crystal & symmetry & case & method & remark & result \\
\hline
amorphous silicon aluminum tantalum oxide (Si$_{0.85}$Al$_{0.1}$Ta$_{0.05}$O$_{1.975}$) & - & - & ML-r2SCAN with HSE06's shift & a learned potential made the glass; this method failed a lab check & estimated Tauc gap 5.97 eV \\
BiCdVO$_5$ & Pna2$_1$ & - & ML-r2SCAN meta-GGA & without LO-TO splitting & highest zone-center phonon 907 cm⁻¹ \\
BaP4Se2 & Pnma & (100) surface, from the bulk band edges & ML-HSE06 hybrid DFT & - & ionization energy 5.20 eV \\
amorphous Al73Si18La9 oxide & - & - & ML-r2SCAN+rVV10 & a learned potential made the glass & formation energy -3.23 eV/atom \\